Surrogate-model predictions

The nearest-neighbour configuration of the Fe_Hf substitutional defect and Cd at a site normally held by Hf in baddeleyite-type HfO2 was studied in ML-predicted HSE06 (remark: shallow levels aren't counted), where its ε(0/-1) above the valence band maximum equals 1.07 eV.